Estimates for ideal, clean interfaces

the Ni₃Ge(111) (Pm3̄m)/NiMnSb(100) (F4̄3m) interface was studied in surrogate r²SCAN+rVV10, where its work of separation equals 3.11 J/m^2.